Machine-learning estimates, not calculations

Q: What does ML-predicted DFT-HSE06 give for the (Re_Zr–O_i) defect complex in monoclinic ZrO2 (remark: shallow levels aren't counted)?
A: The acceptor ionization energy (-/0) is 3.42 eV.

Task: estimate the ML-DFT-HSE06 result for In on C's site next to interstitial O in C [Fd-3m] (remark: shallow levels aren't counted).
Answer: trap level Et − Ev (0/+) 1.33 eV

Task: estimate the ML-estimated DFT-HSE06 result for the (F_i–Li_i) defect complex in alpha-Al2O3 [R-3c, rhombohedral] (remark: shallow levels aren't counted).
Answer: trap level Et − Ev (+/2+) 0.37 eV

Task: estimate the ML-estimated DFT-HSE06 result for the (Re_Si–Te_Si) defect complex in Si (remark: shallow levels aren't counted).
Answer: trap level Et − Ev (+/2+) 0.55 eV

Q: What does ML-predicted DFT-HSE06 give for the (Sc_Hf–Be_i) defect complex in hafnium oxide HfO2 [Pca21, orthorhombic] (remark: shallow levels aren't counted)?
A: The trap level Et − Ev (+/2+) is 0.33 eV.

Task: estimate the ML-estimated DFT-HSE06 result for the (Cr_i–N_i) defect complex in indium gallium zinc oxide InGaZnO4 [P2/m, monoclinic] (an ordered alloy) (remark: shallow levels aren't counted).
Answer: trap level Et − Ev (+/2+) 1.8 eV

Q: What does ML-predicted DFT-HSE06 give for the (Ta_Al–W_Al) defect complex in aluminum nitride AlN (remark: shallow levels aren't counted)?
A: The trap level Et − Ev (4+/5+) is 0.82 eV.

Task: estimate the ML-DFT-HSE06 result for the (C_O–Sr_La) defect complex in hexagonal La2O3 [P-3m1, trigonal] (remark: shallow levels aren't counted).
Answer: trap level Et − Ev (3+/5+) 2.65 eV